# Approximate values from a learned model for real and hypothetical materials

the junction between MgxZn1−xO (x = 0.25) and HgO, (0001) orientation, at the in-plane lattice constant of GaN was studied in ML-HSE06+SOC (remark: this method failed a lab check), where its valence band offset (Mg0.25Zn0.75O relative to HgO) equals -0.57 eV.

The H_i defect in Ag2CuF4 (C2/m, monoclinic) (at the chemical potential limit most favorable to the defect) was studied in ML-r2SCAN with HSE06 band edges (remark: further charges may be stable), where its ΔHf (EF = E_VBM + Eg/2) equals 0.97 eV.

HgTa2O6 (Immm) was studied in ML-r2SCAN, where its conduction-band effective mass equals 0.55 m0.

Within ML-r2SCAN, the Ga–Gd antisite pair in Gd3Ga5O12 (gadolinium gallium garnet) (Ia-3d, cubic) (charge: 0) is found to have a defect formation energy E_form of a closely spaced antisite pair of 2.92 eV.

The (010) surface of BiVO4 (Cmcm) was studied in ML-r2SCAN, where its surface energy σ equals 0.37 J m-2.

Ba5Sr5In38Cu2Pd2 (Pm) was studied in ML-r2SCAN, where its heat of formation equals -0.42 eV/atom.

the junction between Si1−xGex (x = 0.8125) and Si1−xGex (x = 0.0625), (001) orientation, at the in-plane lattice constant of Si0.75Ge0.25 was studied in ML-HSE06+SOC (remark: this method failed a lab check), where its conduction band offset (Si0.9375Ge0.0625 relative to Si0.1875Ge0.8125) equals -0.41 eV.

Within ML-r2SCAN+U, Ba4ZnScOsMoO12 (P4/mmm, tetragonal) is found to have a heat of formation of -2.69 eV/atom.

a-Ta–Al–O (20.9 at.% Ta, 10.8 at.% Al and 68.4 at.% O) was studied in ML-r2SCAN+rVV10 (remark: a learned potential made the glass), where its mass per unit volume equals 6.46 g cm⁻³.

a-Ba–Lu–Si–O (36.9 at.% Ba, 6.5 at.% Lu, 3.3 at.% Si and 53.3 at.% O) was studied in ML-r2SCAN+rVV10 (remark: a learned potential made the glass), where its mass per unit volume equals 5.80 g cm⁻³.

BaCoIrAs2 (P-1) was studied in ML-HSEsol, where its estimated band-gap energy equals 0.00 eV.

amorphous CoScB alloy (atomic ratio Co:Sc:B = 57:21:22) was studied in ML-r2SCAN (remark: a learned potential made the glass; the modulus is about 15% above a fully relaxed glass's), where its Young's modulus (Y) equals 140 GPa.

Within ML-r2SCAN with HSE06 band edges, V on Ga's site in Ga36PN35 (P3m1) (in the growth that favours it most) (remark: further charges may be stable) is found to have a ΔHf (EF = E_VBM + Eg/2) of 1.10 eV.

delafossite PtCoO2(0001)/WC-type MoP(10-10), lattice match 3 was studied in ML-r2SCAN+rVV10 (remark: this method failed a lab check), where its work of interfacial separation equals 5.45 J m-2.

Within ML-r2SCAN+U, Nb3V9Ni2O28 (P4_332, cubic) is found to have a conduction-band effective mass of 7.5 m0.

a (010)-oriented Na3PaPu2S6 surface (C2/m, monoclinic) was studied in ML-r2SCAN+rVV10, where its work function equals 2.69 eV.

Within ML-r2SCAN, a (10-1)-oriented Ca2SnO2Se2 surface (C2/m, monoclinic) (from the bulk band edges) is found to have an ionisation energy of 5.23 eV.

The (001) surface of Sr2UO2(PO4)2 (P-1) (from the bulk band edges) was studied in ML-HSE06, where its ionisation energy equals 8.34 eV.

Within ML-r2SCAN+rVV10, amorphous Ge14In7Si52Te27 (remark: a learned potential made the glass) is found to have a ΔEf of 0.09 eV/atom.

Within ML-r2SCAN+U, CdMn(CO3)2 (P6_3, hexagonal) is found to have a conduction-band effective mass of 0.68 m0.

Within an ML model of the study of adsorption in HSE06 (starting from r2SCAN+rVV10's structures), a (111)-oriented Ag2TiSe3 surface (C2/m, monoclinic) is found to have an adsorption energy E_ads of S at the HSE06 level of 0.44 eV.

Ca2BN2H (I4/mmm, tetragonal) was studied in ML-r2SCAN+rVV10, where its shear elastic modulus equals 34.3 GPa.

Within ML-r2SCAN, CaLa2O4 (Pnma, orthorhombic) is found to have a hole eff. mass of 3.17 m0.

Within ML-r2SCAN+rVV10, 1L-HfSe2 on a Zn(10-10) electrode is found to have an unrelaxed W_sep of 0.43 J m-2.

Within ML-HSE06, the La_Sr defect in Sr2CaBN3 (P4/mmm, tetragonal) (remark: further charges may be stable) is found to have a donor level (+/0) above Ev of 1.70 eV.

Within ML-r2SCAN, Ba2CaBi2 (Ibam, orthorhombic) is found to have a shear elastic modulus of 12.0 GPa.

Within an ML model of a dielectric-dependent hybrid+SOC, the junction between β-(AlxGa1−x)2O3 (x = 0.375) and β-AlGaO3, (010) orientation, at the in-plane lattice constant of β-Al0.25In0.25Ga1.5O3 (remark: this method failed a lab check) is found to have a conduction band offset (β-AlGaO3 relative to β-Al0.75Ga1.25O3) of 0.30 eV.

In(101) on MgSiN2(010) (β-NaFeO2 structure) was studied in ML-r2SCAN+rVV10 with HSE06 band edges, where its electron injection barrier equals 2.76 eV.

The (110) surface of CrCo2Zn (P4/mmm) was studied in ML-r2SCAN, where its work function equals 4.52 eV.

amorphous Si26Ga74 was studied in ML-r2SCAN+rVV10 (remark: a learned potential made the glass), where its Young's modulus (Y) equals 83 GPa.

Within ML-r2SCAN+U, the (10-1) surface of Sr10Sc2In2MoO18 (P2/c) is found to have a surface energy σ of 0.81 J m-2.

Within ML-r2SCAN+rVV10, BL YBr2 (remark: this method failed a lab check) is found to have an interlayer separation energy of 0.195 J m-2.